Estimates, from a fitted model

For each compound: ML-estimated volume per atom [Å³ per atom]; ML-estimated energy of formation [eV atom⁻¹]
B4 F5 Mo2 N6 U4 is 12.3, -1.96
orthorhombic Cu1 Rb1 Se3 U1 (Cmcm) is 27, -1.31
Br4 K2 O2 Pa1 is 28, -2.27
Er5 Po2 Sn4 is 28, -0.94
O10 Rb2 U1 W2 is 17.4, -2.59
Cs2 I2 O6 Th1 is 22, -1.97
ThP2O7 is 14.5, -3.10
PuGe3 is 19.0, -0.48
Cs3 I4 Np1 O2 is 39, -1.97
C1 O7 P2 Pu1 Rb4 is 18.1, -2.41
O9 P3 Rb2 U1 is 16.6, -2.78
N2 Na1 U1 is 14.9, -1.29
U0.95Te0.05Pb3O6 is 17.4, -2.02
NpCo3 is 13.8, -0.15
O10 Sr2 U1 V2 is 15.0, -3.04
hexagonal Np1 Sb1 Sn1 (P6_3/mmc) is 27, -0.64